Surrogate-model predictions

- HfZrO4 (Pc), Cd on Zr's site next to interstitial Na, an ordered alloy: surrogate HSE association energy (energy cost of separating the pair) for neutral defects 4.92 eV
- 4H-SiC (P63mc), Pd on Si's site next to interstitial F: ML-estimated HSE association energy (energy cost of separating the pair) for neutral defects 2.13 eV
- bixbyite Sc2O3, S_i diffusion, -2 charge state: estimated r²SCAN migration barrier 1.9 eV
- ferroelectric orthorhombic HfO2, pair made of substitutional nitrogen on the oxygen site and nickel at an interstitial site: ML-estimated HSE association energy (energy cost of separating the pair) for E_F at the CBM 0.07 eV
- tetragonal SrTiO3, Si_i diffusion, neutral: estimated r²SCAN migration barrier 1.24 eV
- Ge, pair made of a chlorine substitutional and oxygen at an interstitial site: ML-predicted HSE (remark: shallow levels aren't counted) trap depth E_c − E_t (-/0) 0.02 eV
- 2H-WSe2, pair made of substitutional potassium on the tungsten site and substitutional niobium on the tungsten site: surrogate HSE association energy (energy cost of separating the pair) for K_W (q = +1) + Nb_W (q = -1) ⇌ (K_W-Nb_W) (q = 0) 0.68 eV
- monoclinic ZrO2 (P21/c), Fe on Zr's site next to interstitial H: surrogate HSE (remark: shallow levels aren't counted) trap level E_t − E_v (3-/-) 4.61 eV